1. Ba2Bi2O5(013) surface (space group #11): ML-DFT-r2SCAN ionization potential 4.5 eV
2. Sr7Hf(BO3)6(3-2-12) surface (space group #148), from the bulk band edges: ML-DFT-HSE06 ionization potential 6.8 eV
3. YNbO4(010) with a CdTe(110) overlayer: ML-r²SCAN+rVV10 with HSE06 band edges valence band step from YNbO4 to CdTe 3.0 eV
4. Ta2Fe3Sn (space group #194), Ta and Sn on each other's sites, charge: 0: ML-DFT-r2SCAN total energy change on exchanging the positions of two nearby atoms 0.8 eV
5. Sr9Zn3Hg2O14 (space group #146): ML-r²SCAN+rVV10 effective mass of electrons 0.5 m₀
6. (HfO2)0.75(TiO2)0.19(SiO2)0.06 glass: ML-r²SCAN with HSE06's shift (remark: a learned potential made the glass; this method failed a lab check) predicted Tauc gap energy ET 4.3 eV
7. Ga2SiF6 (space group #225), O_F, at the chemical potential limit most favorable to the defect: ML-r²SCAN with HSE06 band edges (remark: further charges may be stable) formation energy for EF in the middle of the band gap 0.6 eV
8. CaY2SnO6 (space group #38): ML-DFT-r2SCAN bulk elastic modulus 137 GPa